Estimates for ideal, clean interfaces

Compound	Functional	Remark	Work of separation [J/m²]
Ru2Si(001) (Pnma) on a Zn2V2O7(110) (C2/m) substrate	estimated r2SCAN+rVV10	this method failed a lab check: work of separation	1.3
P-6m2 TaN(10-11) on Pm-3m SrTl(111)	estimated r2SCAN+rVV10	-	2.3
Cr3C2(001) (Pnma) on a Pd(111) (Fm-3m) substrate	estimated r2SCAN+rVV10	-	4.5
SiGe(110) (F-43m) on a CaTiO3(001) (Pnma) substrate	estimated r2SCAN+rVV10	-	1.8
NaTlO2(10-14) (R-3m) on a GaN(10-10) (P6_3mc) substrate	estimated r2SCAN+rVV10	-	1.4
P-3m1 Ta2C(0001) on Cmcm Pd3S(001)	estimated r2SCAN+rVV10	-	4.2
Al(100) (Fm-3m) on a La2SiO5(010) (P2_1/c) substrate	estimated r2SCAN+rVV10	this method failed a lab check: work of separation	0.9
TaS3(10-1) (P2_1/m) on a RbBr(110) (Fm-3m) substrate	estimated r2SCAN+rVV10	this method failed a lab check: work of separation	0.3